Estimates, from a fitted model

For each compound: ML-estimated thermal conductivity [W m⁻¹ K⁻¹]; ML-estimated heat of formation [eV/atom]; ML-estimated bulk modulus K [GPa]; ML-estimated hardness [GPa]; ML-estimated volume per atom [Å³]
MgGeN2Yb0.0188Eu0.0012O0.03 = 20.1 -0.80 160 13.9 11.83
Co1 Ge1 Zr1 (F4̄3m) = 5.9 -0.76 160 9.3 15.53
Ca2Ge0.84Sn0.16 = 1.14 -0.70 39 2.25 28.9
LiTl0.4Fe0.6F4 = 2.06 -2.61 52 2.39 11.84
Se3 Si1 Yb1 = 1.29 -1.27 42 2.54 25.3
Na8Cr5 (C2/m) = 9.8 0.23 19 0.68 27.2
CrO = 15.2 -1.94 150 8.6 10.27
Ag1 Li1 Te1 = 0.92 -0.62 40 0.82 22.8
Ba1 O6 S2 Zn1 = 1.60 -2.02 41 3.19 14.89
YNiSb₀.₂P₀.₈ = 10.7 -1.20 110 6.7 17.63
Tl2AgF3 = 0.52 -1.52 34 0.79 19.14
H4 O8 P2 Sr1 = 1.24 -2.17 45 2.48 10.71
Zr₁.₁₂Sb₀.₉Ir₀.₇₈₄Pt₀.₁₉₆ = 5.6 -1.03 160 8.0 20.5
Br3 Hg3 Na1 Se2 = 0.386 -0.68 20 0.51 28.8
Fe2 Ge1 Ti1 = 19.6 -0.46 200 8.4 12.18
INO3 = 1.53 -0.14 17 1.67 16.25
Sr2PdO4 (I41/acd) = 2.72 -2.15 120 7.1 14.03
In0.66Ga0.34Sb0.24As0.76 = 4.82 -0.27 61 3.92 27.4
Cu1 N2 Y1 = 17.4 -0.85 140 7.3 12.61
Sc1.75Yb0.25Ge2O7 = 4.83 -2.89 160 9.7 12.28
Zn₀.₀₃Cd₀.₉₇Se = 4.90 -0.73 53 0.84 27.9
Ca₁.₀₀₄Mg₀.₉₀₃₄Zn₀.₀₇₈₆Fe₀.₀₁₁Mn₀.₀₀₃C₂O₆ = 5.2 -2.37 100 3.81 10.63
CsHgN = 1.65 0.01 24 1.43 28.3
Al₀.₃₁Ga₀.₆₉As = 12.8 -0.48 75 6.3 22.6